Estimated by a model fitted to DFT

ML-r2SCAN gives substitutional Sr on the N sublattice diffusing with a N vacancy in ZrN (Fm-3m) (rock-salt) an activation energy for migration of 3.52 eV.

ML-r2SCAN predicts that the Ga interstitial in the +1 charge state in bixbyite In2O3 has a hopping barrier for long-range diffusion of 1.08 eV.

ML-predicted r2SCAN predicts that Re_Al–V_Al pair carrying total charge +1 in Al2O3 (θ-phase) has a kinetic barrier to long-range diffusion of 3.13 eV.

estimated r2SCAN predicts that Y_B + V_B complex in the +1 charge state in BAs (zinc-blende) has a diffusion barrier of 4.02 eV.

estimated r2SCAN predicts that Ag_i carrying total charge +2 in InP (F-43m) (zinc-blende) has a migration enthalpy of 0.67 eV.

surrogate r2SCAN gives Ga in interstitial configuration with charge +1 in WSe2 (P63/mmc) (bulk 2H) a rate-limiting migration barrier of 1.39 eV.

estimated r2SCAN gives migration of interstitial P in GeO2 (P3121) (α-quartz, charge +1) a hopping barrier for long-range diffusion of 1.36 eV.

ML-HSE06 predicts that the 0 state of O on the Si site paired with a Si vacancy in 3C-SiC has a long-range migration barrier of 7.07 eV.